Machine-learning estimates, not calculations

crystal  space group  system  method  remark  result
CoSi2  -  vacancy-assisted Ca on Si sites (with V_Si), fluorite-type  estimated r2SCAN  -  rate-limiting migration barrier 2.36 eV
hexagonal GaN  -  Te_N-N_i pair  estimated HSE06  shallow levels aren't counted  transition level for +2/+1 relative to the VBM 1.2 eV
GeO2  P42/mnm  As migration by the interstitial mechanism, rutile, charge +3  ML-estimated r2SCAN  -  hopping barrier for long-range diffusion 1.83 eV
wurtzite AlN  -  C on Al's site next to Sc on Al's site  estimated HSE06  -  binding energy (positive if they attract) (C_Al(+2) + Sc_Al(0) → C_Al–Sc_Al(+2)) 0.47 eV
4H-SiC  P63mc  one Be atom in place of a host Si atom immediately neighbouring Ge on the C sublattice  surrogate HSE06  shallow levels aren't counted  energy of the +1/0 transition above the valence band top 0.44 eV
HfZrO4  Pc  carbon on the oxygen site next to a Ta_Zr substitution, an ordered alloy  ML-HSE06  shallow levels aren't counted  ε(-1/-3) − E_V 5.31 eV
ZrO2  -  Co interstitial, q = +1, tetragonal  estimated r2SCAN  -  migration enthalpy 1.55 eV
Y2O3  Ia-3  +1 state of the Cl_O–V_O complex, bixbyite  ML-predicted r2SCAN  -  migration enthalpy 2.35 eV
ZB InP  -  substitutional Cl on the P site in the first coordination shell of one Ca atom in place of a host In atom  ML-predicted HSE06  -  neutral complex dissociation energy 2.08 eV
SiGe, ordered as zinc blende (the real alloy is random)  -  beryllium atom occupying a silicon site next to gallium in place of one germanium atom  ML-HSE06  -  binding energy in the neutral charge state -0.21 eV
Al2O3  C2/m  Mn_Al–V_Al complex carrying total charge -2, θ-phase  ML-predicted r2SCAN  -  long-range migration barrier 2.71 eV
β-Si3N4  -  Na on the Si sublattice next to La on the Si sublattice  ML-HSE06  -  binding energy (positive if they attract) (between neutral defects) 1.67 eV
bulk 2H-MoS2  -  nearest-neighbor pair of substitutional niobium on the molybdenum sublattice and sodium substituting for molybdenum  ML-estimated HSE06  shallow levels aren't counted  transition level above valence band (-1/-2) 0.43 eV
zinc-blende GaSb  -  O on Sb's site next to Si on Ga's site  surrogate HSE06  -  neutral binding energy 1.07 eV
monoclinic HfO2  -  Cd on the Hf sublattice adjacent to the Ag_Hf substitutional defect  ML-predicted HSE06  shallow levels aren't counted  ε(-1/-2) referenced to the valence band edge 1.3 eV
bixbyite In2O3  -  Be at a site normally held by In and the W-on-In substitution side by side  ML-predicted HSE06  -  defect-pair binding energy for Be_In(-1) + W_In(+3) → Be_In–W_In(+2) 1.45 eV
h-BN  P63/mmc  nearest-neighbor pair of Y in place of one B atom and B in place of one N atom  ML-predicted HSE06  shallow levels aren't counted  +3/+2 level, VBM-referenced 0.5 eV
MgO  Fm-3m  Br in interstitial configuration, q = +3, rock-salt  estimated HSE06  -  hopping barrier for long-range diffusion 2.53 eV
YOF  -  Re on the Y site paired with a Y vacancy [-4], rhombohedral  surrogate r2SCAN  -  diffusion barrier 3.05 eV
diamond cubic Si  Fd-3m  1NN complex of the Au-on-Si substitution with an interstitial N atom  ML-HSE06  -  pair binding energy at total charge -1 1.41 eV
wurtzite BeO  -  C_O with a neighbouring V_O with charge -2  ML-estimated r2SCAN  -  hopping barrier for long-range diffusion 5.24 eV
α-quartz SiO2  -  nearest-neighbour configuration of As on the Si sublattice and B on the Si sublattice  ML-estimated HSE06  shallow levels aren't counted  ε(+1/0) measured down from the conduction band edge 7.05 eV
orthorhombic Si2N2O  -  mobile interstitial As, q = 0  estimated HSE06  -  migration barrier 0.65 eV
bulk 2H-tungsten(IV) sulfide  -  interstitial vanadium diffusion, charge state +3  surrogate r²SCAN  -  migration barrier 1.27 eV
β-Ga2O3  -  nearest-neighbor pair of phosphorus substituting for gallium and a magnesium atom occupying a gallium site  estimated HSE06  -  pair binding energy (Mg_Ga(-1) + P_Ga(0) → Mg_Ga–P_Ga(-1)) 0.25 eV
diamond (C)  -  single Cl atom replacing C directly beside substitutional O on the C site  surrogate HSE06  -  neutral-state association energy 6.05 eV
SrTiO3  I4/mcm  Al atom at an interstitial site with charge +3, tetragonal  ML-predicted HSE06  -  activation energy for migration 0.85 eV
zinc-blende BAs  -  empty B lattice site with a single Te atom replacing As as its nearest neighbour  surrogate HSE06  -  pair binding energy at total charge -2 2.42 eV
bixbyite Sc2O3  -  Na_Sc-K_i complex  ML-HSE06  -  binding energy of the -1 complex 0.89 eV
InGaAs2  P-4m2  Ru_int in the +1 charge state, ordered zinc-blende  estimated r2SCAN  -  activation energy for migration 0.61 eV
crystalline InGaZnO4, with Ga and Zn ordered in rows  -  nearest-neighbour pair of Sn occupying one Zn site and interstitial Cr  ML-HSE06  -  binding energy (attraction positive) for Sn_Zn(+1) + Cr_i(0) + e⁻ → Sn_Zn–Cr_i(0) 0.4 eV
cassiterite (SnO2)  -  nearest-neighbour configuration of an extra Cr atom between lattice sites and a single Li interstitial  ML-estimated HSE06  shallow levels aren't counted  +3/+2 ionization level above the VBM 1.99 eV